Surrogate-model predictions

Crystal; Theory; Remark; Work of separation [J/m²]
InGaO3 (10-12) [P6_3/mmc] with a SrSn (111) [Cmcm] overlayer; ML-r²SCAN+rVV10; this method failed a lab check: work of separation; 1.5
HfC (100) [Fm-3m] with a ScAl3 (100) [Pm-3m] overlayer; ML-r²SCAN+rVV10; -; 2.4
NiSb (10-10) [P6_3/mmc] with a PtIn2 (111) [Fm-3m] overlayer; ML-r²SCAN+rVV10; -; 1.5
ScPt3 (100) [Pm-3m] with a V3B2 (201) [P4/mbm] overlayer; ML-r²SCAN+rVV10; -; 4.8
LaSF (001) [P4/nmm] with a ScAl3 (100) [Pm-3m] overlayer; ML-r²SCAN+rVV10; this method failed a lab check: work of separation; 1.4
Ca (001)/TiAl-terminated Ti3AlC (111); ML-r²SCAN+rVV10; this method has passed no lab check, and failed one on pairs that react; 1.8
ZrS (001) [P4/nmm] with a NbN (100) [Fm-3m] overlayer; ML-r²SCAN+rVV10; -; 1.2
Be (10-10) [P6_3/mmc] with a Pd (100) [Fm-3m] overlayer; ML-r²SCAN+rVV10; -; 4.7
Fd-3m HfMo2(100) on Pm-3m TmIn3(100); ML-r²SCAN+rVV10; -; 3.2
ZrSi (010) [Cmcm] with a Fe2B (001) [I4/mcm] overlayer; ML-r²SCAN+rVV10; -; 4.5
ThRh3 (111) [Pm-3m] with a NbP (101) [I4_1md] overlayer; ML-r²SCAN+rVV10; -; 3.7
MgTe (10-10) [P6_3mc] with a TaNi2 (001) [I4/mmm] overlayer; ML-r²SCAN+rVV10; this method failed a lab check: work of separation; 1.6
Cmcm Zr3AlN(001) on Fm-3m Rb2Se(110); ML-r²SCAN+rVV10; this method failed a lab check: work of separation; 1
MgO2H2 (0001) [P-3m1] with a CrSb (10-10) [P6_3/mmc] overlayer; ML-r²SCAN+rVV10; this method failed a lab check: work of separation; 0.2
HgI2 (001) [P4_2/nmc] with a SrAgP (10-12) [P6_3/mmc] overlayer; ML-r²SCAN+rVV10; -; 1.1
Ho2O3 (100) [Ia-3] with a ZrN (100) [Fm-3m] overlayer; ML-r²SCAN+rVV10; this method failed a lab check: work of separation; 1.5